{"compound": "amorphous Si0.83Mg0.17O1.242N0.392", "method": "ML-r²SCAN", "remark": "a learned potential made the glass", "ΔE_form [eV per atom]": -2.39}
{"compound": "amorphous As23Ga77", "method": "ML-r²SCAN+D3", "remark": "a learned potential made the glass", "ΔE_form [eV per atom]": -0.46}
{"compound": "amorphous S86Sr14 oxynitride with 18% N", "method": "ML-r²SCAN", "remark": "a learned potential made the glass", "ΔE_form [eV per atom]": -1.91}
{"compound": "amorphous Ge22Sb21Si7Te44Se6", "method": "ML-r²SCAN+D3", "remark": "a learned potential made the glass", "ΔE_form [eV per atom]": 0.03}
{"compound": "amorphous 25.8Y2O3·37.7SiO2·36.5TiO2", "method": "ML-r²SCAN", "remark": "a learned potential made the glass", "ΔE_form [eV per atom]": -3.33}
{"compound": "amorphous Si0.61Ta0.39O1.822N0.248", "method": "ML-r²SCAN", "remark": "a learned potential made the glass", "ΔE_form [eV per atom]": -2.65}
{"compound": "amorphous As63Y26Sr11 oxynitride with 6% N", "method": "ML-r²SCAN", "remark": "a learned potential made the glass", "ΔE_form [eV per atom]": -2.44}
{"compound": "amorphous 84Ta2O5·16Sc2O3", "method": "ML-r²SCAN", "remark": "a learned potential made the glass", "ΔE_form [eV per atom]": -2.92}
{"compound": "amorphous 54.2SrO·20.5La2O3·25.3SiO2", "method": "ML-r²SCAN", "remark": "a learned potential made the glass", "ΔE_form [eV per atom]": -3.28}
{"compound": "amorphous Ge20Si7Sb15Te25Se33", "method": "ML-r²SCAN+D3", "remark": "a learned potential made the glass", "ΔE_form [eV per atom]": -0.10}
{"compound": "amorphous Si0.52La0.33Y0.15O1.258N0.334", "method": "ML-r²SCAN", "remark": "a learned potential made the glass", "ΔE_form [eV per atom]": -2.93}
{"compound": "amorphous Sb90La10 oxynitride with 32% N", "method": "ML-r²SCAN", "remark": "a learned potential made the glass", "ΔE_form [eV per atom]": -1.35}
{"compound": "amorphous 56.1SiO2·28.1Y2O3·15.8Al2O3", "method": "ML-r²SCAN", "remark": "a learned potential made the glass", "ΔE_form [eV per atom]": -3.33}
{"compound": "amorphous Si0.69Y0.2Mg0.11O1.486N0.203", "method": "ML-r²SCAN", "remark": "a learned potential made the glass", "ΔE_form [eV per atom]": -2.84}
{"compound": "amorphous 56.2SiO2·25Y2O3·18.7MgO", "method": "ML-r²SCAN", "remark": "a learned potential made the glass", "ΔE_form [eV per atom]": -3.30}
{"compound": "amorphous 37.8La2O3·60.1SiO2·2.1Al2O3", "method": "ML-r²SCAN", "remark": "a learned potential made the glass", "ΔE_form [eV per atom]": -3.42}